Estimates, from a fitted model

For each compound: ML-estimated average atomic volume [Å³ per atom]; ML-estimated enthalpy of formation ΔH_f [eV per atom]
Th0.85Sn0.15As2H2CO8 = 13.30, -1.8
CrThNaC6 = 13.25, -0.07
U3SrAg4O12 = 14.58, -2.4
UTbClO5 = 16.53, -3.1
ThInAg2 = 22.3, -0.31
Li2CoH12U2O14 = 9.88, -1.7
Rb2PoCl6 = 30.5, -1.5
Si3Np = 16.69, -0.40
Sm4Th3FeO9F9 = 14.11, -3.9
NpPb3 = 27.7, -0.27
U3Cs2OF12 = 17.95, -3.8
AgCoU2O8 = 12.95, -2.5
orthorhombic Mo2URb2O10 (No. 61) = 18.36, -2.5
PuBr4O12 = 15.45, -0.54
Au2CuPu = 18.58, -0.46
Cs2PuF6 (P-3m1) = 20.1, -3.6